Machine-learning estimates, not calculations

HfB2(10-11)/InGaO3(11-20) interface; estimated r2SCAN+rVV10 (remark: this method failed a lab check: work of separation); ideal work of separation 2.23 J m-2